Estimates, from a fitted model

# ML-estimated heat conductivity [W/(m K)]; ML-estimated melting temperature [K]
Ga1.92Sn0.08O3, 8.1, 1900
GdO2, 5.3, 2400
Hg4Zr3S10 (No. 69), 0.97, 1200
Fm-3m LiBiSe2, 0.83, 1100
LaFe4Si12, 7.0, 1600
K3TlZnF8, 1.48, 1000
GaSe0.2S0.8, 8.1, 1300
Ca2.958Mg0.003Fe0.099Al1.94Si2.55Ge0.45O12, 6.1, 1900
ZnGa2Se3S, 3.04, 1400
In2Ag3Te4As3Se5, 0.402, 770
Ni0.56Sr0.44F2, 2.68, 1400
NiI, 13.2, 930
CuIn0.64Al0.36Se2, 2.40, 1300
Al0.65Ga0.35N, 31.3, 2400
TlSb0.7Sn1.3S4, 0.69, 830
LaNiSeO, 2.57, 1700